Estimated by a model fitted to DFT

Task: estimate the surrogate HSE06 result for a Mg–Na defect pair (Mg<sub>Al</sub>–Na<sub>Al</sub>) in theta-Al<sub>2</sub>O<sub>3</sub>.
Answer: E<sub>bind</sub> for (Mg<sub>Al</sub>–Na<sub>Al</sub>)<sup>-</sup> from Mg<sub>Al</sub><sup>-</sup> + Na<sub>Al</sub><sup>0</sup> (isolated defects minus complex) 0.36 eV

Task: estimate the surrogate HSE06 result for a Li–vacancy defect pair (Li<sub>Si</sub>–V<sub>O</sub>) in sinoite (Si<sub>2</sub>N<sub>2</sub>O).
Answer: E<sub>bind</sub> for E<sub>F</sub> at the VBM (isolated defects minus complex) 1.89 eV

Q: What does ML-estimated HSE06 give for a N–P defect pair (N<sub>O</sub>–P<sub>In</sub>) in bixbyite In<sub>2</sub>O<sub>3</sub> (remark: shallow levels aren't counted)?
A: The (6+/5+) thermodynamic transition level above the valence band edge is 0.19 eV.

Task: estimate the ML-HSE06 result for a vacancy of O next to interstitial Cu in monoclinic HfO2 (P21/c) (remark: shallow levels aren't counted).
Answer: (2-/3-) thermodynamic transition level above the valence band edge 5.59 eV

Task: estimate the ML-predicted HSE06 result for an In–Si defect pair (In<sub>Zn</sub>–Si<sub>O</sub>) in wurtzite ZnO (P6<sub>3</sub>mc).
Answer: E<sub>bind</sub> for (In<sub>Zn</sub>–Si<sub>O</sub>)<sup>3+</sup> from In<sub>Zn</sub><sup>+</sup> + Si<sub>O</sub><sup>2+</sup> (isolated defects minus complex) -0.69 eV

Q: What does ML-HSE06 give for a vacancy–Cr defect pair (V<sub>N</sub>–Cr<sub>i</sub>) in wurtzite GaN?
A: The E<sub>bind</sub> for neutral pair from neutral constituents (isolated defects minus complex) is 2.5 eV.

Q: What does ML-predicted r²SCAN give for Pt migration by the interstitial mechanism in GeO2 (P3121) (α-quartz, charge +1)?
A: The migration barrier is 0.72 eV.

Task: estimate the estimated HSE06 result for As on O's site next to Sc on Ga's site in beta-Ga2O3 (C2/m) (remark: shallow levels aren't counted).
Answer: (5+/3+) thermodynamic transition level above the valence band edge 1.02 eV

Q: What does ML-predicted HSE06 give for a Hf–Si defect pair (Hf<sub>Be</sub>–Si<sub>O</sub>) in α-BeO (remark: shallow levels aren't counted)?
A: The (+/0) thermodynamic transition level above the valence band edge is 4.12 eV.

Q: What does ML-predicted HSE06 give for Cd on Hf's site next to Y on Zr's site in HfZrO4 (Pc) (an ordered alloy) (remark: shallow levels aren't counted)?
A: The acceptor ionization energy (0/-) is 0.86 eV.

Q: What does ML-HSE06 give for a Ca–Sb defect pair (Ca<sub>Ge</sub>–Sb<sub>Ge</sub>) in diamond-cubic Ge (remark: shallow levels aren't counted)?
A: The (+/-) thermodynamic transition level above the valence band edge is 0.12 eV.

Task: estimate the ML-HSE06 result for an As–Li defect pair (As<sub>Ga</sub>–Li<sub>i</sub>) in zincblende GaAs (F-43m).
Answer: E<sub>bind</sub> for (As<sub>Ga</sub>–Li<sub>i</sub>)<sup>2+</sup> from As<sub>Ga</sub><sup>+</sup> + Li<sub>i</sub><sup>+</sup> (isolated defects minus complex) -0.3 eV

Task: estimate the ML-estimated HSE06 result for vanadium (V, which isn't a vacancy) on Si's site next to interstitial Cl in 4H-SiC (P63mc).
Answer: E<sub>bind</sub> for (vanadium<sub>Si</sub>–Cl<sub>i</sub>)<sup>2-</sup> from vanadium<sub>Si</sub><sup>-</sup> + Cl<sub>i</sub><sup>-</sup> (isolated defects minus complex) 0.67 eV

Q: What does estimated HSE06 give for Fe on In's site next to Sn on In's site in InGaZnO4 (P2/m) (an ordered alloy)?
A: The E<sub>bind</sub> for E<sub>F</sub> at the CBM (isolated defects minus complex) is 0.35 eV.

Q: What does ML-predicted HSE06 give for interstitial Cu (Cu<sub>i</sub>) diffusion in hexagonal WSe<sub>2</sub> (P6<sub>3</sub>/mmc) (bulk 2H, net charge 0)?
A: The migration barrier is 0.71 eV.

Q: What does ML-estimated HSE06 give for a Ta–K defect pair (Ta<sub>Zr</sub>–K<sub>i</sub>) in monoclinic ZrO<sub>2</sub>?
A: The E<sub>bind</sub> for (Ta<sub>Zr</sub>–K<sub>i</sub>)<sup>2+</sup> from Ta<sub>Zr</sub><sup>+</sup> + K<sub>i</sub><sup>+</sup> (isolated defects minus complex) is -0.06 eV.

Q: What does surrogate HSE06 give for a F–Cl defect pair (F<sub>N</sub>–Cl<sub>i</sub>) in cubic BN?
A: The E<sub>bind</sub> for (F<sub>N</sub>–Cl<sub>i</sub>)<sup>+</sup> from F<sub>N</sub><sup>+</sup> + Cl<sub>i</sub><sup>0</sup> (isolated defects minus complex) is 3.6 eV.

Q: What does ML-HSE06 give for a Lu–Zr defect pair (Lu<sub>W</sub>–Zr<sub>W</sub>) in 2H-WS<sub>2</sub> (P6<sub>3</sub>/mmc)?
A: The E<sub>bind</sub> for E<sub>F</sub> at midgap (isolated defects minus complex) is -0.64 eV.

Task: estimate the estimated HSE06 result for a Si–Zr defect pair (Si<sub>Sn</sub>–Zr<sub>Sn</sub>) in romarchite (SnO).
Answer: E<sub>bind</sub> for neutral pair from neutral constituents (isolated defects minus complex) 0.09 eV

Task: estimate the ML-estimated HSE06 result for Ag on Ce's site next to Sn on Ce's site in ceria (CeO2) (Fm-3m) (remark: shallow levels aren't counted).
Answer: acceptor ionization energy (0/-) 0.87 eV

Q: What does surrogate HSE06 give for Pd on Si's site next to interstitial Li in diamond cubic Si (Fd-3m) (remark: shallow levels aren't counted)?
A: The acceptor ionization energy (0/-) is 0.92 eV.

Q: What does ML-estimated r²SCAN give for S migration by the interstitial mechanism in AlN (P63mc) (wurtzite, charge +2)?
A: The migration barrier is 1.6 eV.

Task: estimate the ML-estimated HSE06 result for a Na–Na defect pair (Na<sub>i</sub>–Na<sub>i</sub>) in beta-Si<sub>3</sub>N<sub>4</sub> (P6<sub>3</sub>/m) (remark: shallow levels aren't counted).
Answer: (2+/0) thermodynamic transition level above the valence band edge 3.78 eV

Task: estimate the ML-HSE06 result for a Na–Mn defect pair (Na<sub>Sr</sub>–Mn<sub>i</sub>) in antiferrodistortive SrTiO<sub>3</sub>.
Answer: E<sub>bind</sub> for Fermi level at the host's own trapped hole's level (isolated defects minus complex) 0.7 eV